Surrogate-model predictions

ML-estimated r²SCAN+rVV10 predicts that Pnma NiSi(111) on Pnma Ca2Si(011) (remark: this method failed a lab check: work of separation) has a work of separation per unit area of 2.19 J m⁻².

ML-estimated r²SCAN+rVV10 gives orthorhombic ZrSi(001) deposited on orthorhombic VB(001) a work of separation per unit area of 3.65 J m⁻².

ML-estimated r²SCAN+rVV10 predicts that R-3 CaPdF6(11-20) on P-3m1 CaMg2As2(0001) has a work of separation per unit area of 2.64 J m⁻².

ML-estimated r²SCAN+rVV10 predicts that I4/m Ti5Te4(110) on Fm-3m Li2Se(111) (remark: this method failed a lab check: work of separation) has a work of separation per unit area of 0.4 J m⁻².

ML-estimated r²SCAN+rVV10 gives tetragonal Hf$_5$Te$_4$(100) deposited on body-centered cubic Nb(110) a work of separation per unit area of 1.75 J m⁻².

ML-estimated r²SCAN+rVV10 predicts that the Zn(0001)–Ta$_3$N$_5$(110) interface (remark: this method failed its lab check) has an interface separation energy of 0.88 J m⁻².

ML-estimated r²SCAN+rVV10 gives cubic BaO(100) deposited on ε-GaSe(0001) a work of separation per unit area of 0.31 J m⁻².

ML-estimated r²SCAN+rVV10 predicts that the Pt(111)–NiSi(011) interface (remark: this method has passed no lab check, and failed one on pairs that react) has an interface separation energy of 4.05 J m⁻².

ML-estimated r²SCAN+rVV10 gives tetragonal WSi$_2$(101) deposited on hexagonal Be(0001) a work of separation per unit area of 2.7 J m⁻².

ML-estimated r²SCAN+rVV10 predicts that β-Ta$_2$N(10$\bar{1}$0) deposited on rhombohedral KLuS$_2$(10$\bar{1}$4) (remark: this method failed a lab check: work of separation) has a work of separation per unit area of 1.23 J m⁻².

ML-estimated r²SCAN+rVV10 predicts that 413 MAX phase AlTi$_4$N$_3$(0001) deposited on layered hexagonal MgMoN$_2$(10$\bar{1}$0) (remark: this method failed a lab check: work of separation) has a work of separation per unit area of 2.36 J m⁻².

ML-estimated r²SCAN+rVV10 predicts that P6/mmm YbSi2(11-20) on Fm-3m Cu(111) has a work of separation per unit area of 2.3 J m⁻².

ML-estimated r²SCAN+rVV10 predicts that cubic TiIr$_3$(100) deposited on B1 ThSe(100) has a work of separation per unit area of 3.26 J m⁻².

ML-estimated r²SCAN+rVV10 predicts that hexagonal NiAs(10$\bar{1}$0) deposited on tetragonal WB(001) has a work of separation per unit area of 2.16 J m⁻².

ML-estimated r²SCAN+rVV10 gives cubic BaSnO$_3$(110) deposited on cubic GaSb(110) a work of separation per unit area of 1.37 J m⁻².

ML-estimated r²SCAN+rVV10 gives Pm-3m YZn(111) on Pmmn CuTe(001) a work of separation per unit area of 1.8 J m⁻².

ML-estimated r²SCAN+rVV10 gives face-centered cubic Al(111) deposited on hexagonal MnAs(10$\bar{1}$0) a work of separation per unit area of 1.36 J m⁻².

ML-estimated r²SCAN+rVV10 predicts that the Ir(111)–VSi$_2$(11$\bar{2}$1) interface (remark: this method has passed no lab check, and failed one on pairs that react) has an interface separation energy of 4.86 J m⁻².

ML-estimated r²SCAN+rVV10 predicts that F-43m AlAs(111)B on F-43m ZnSe(111)A has a work of separation per unit area of 2.12 J m⁻².

ML-estimated r²SCAN+rVV10 predicts that hexagonal Zr(10$\bar{1}$0) deposited on orthorhombic Nb$_2$B$_3$(010) has a work of separation per unit area of 4.24 J m⁻².

ML-estimated r²SCAN+rVV10 predicts that the Ni(001)–BaWO$_4$(101) interface (remark: this method failed a lab check: a work of adhesion's change between two substrates) has an interface separation energy of 0.85 J m⁻².

ML-estimated r²SCAN+rVV10 predicts that Pm-3m ZrRh3(100) on F-43m InAs(100) (remark: this method failed a lab check: work of separation) has a work of separation per unit area of 3.42 J m⁻².

ML-estimated r²SCAN+rVV10 predicts that R-3m Y2C(0001) on Cmcm BaPd(111) has a work of separation per unit area of 1.62 J m⁻².

ML-estimated r²SCAN+rVV10 predicts that Pna21 MgGeN2(010) on Immm RbO(011) has a work of separation per unit area of 0.39 J m⁻².